These calculated values have been blurred a little, so none is exact

Within approximate r2SCAN, Cr_i diffusion in beryllium oxide (BeO) (P6_3mc, no. 186) (wurtzite, q = 0, unpaired electrons: 4) is found to have a three-dimensional migration energy of 1.41 eV.

Within approximate r2SCAN, Co migration by the interstitial mechanism in InP (F-43m) (zinc-blende, charge +1, unpaired electrons: 2) (remark: The search reached its limit of time before it had tried every likely hop, so a lower path is likelier than usual) is found to have a three-dimensional migration energy of 0.71 eV.